# Surrogate-model predictions

[ML-r2SCAN+U] Sr3V7Ge3W2O27 (C2/c): formation energy per atom = -2.51 eV/atom
[ML-r2SCAN, quasi-harmonic to first order] CoAu2O5 (C2): αV/3 at room temperature (r2SCAN) = 7.2 ×10⁻⁶ K⁻¹
[ML-r2SCAN, quasi-harmonic to first order] Zr5Ni6Sn5 (#5): αV/3 at room temperature (r2SCAN) = 8.7 ×10⁻⁶ K⁻¹
[ML-r2SCANh] LiBe2GaS4 (Pc): estimated bandgap = 4.39 eV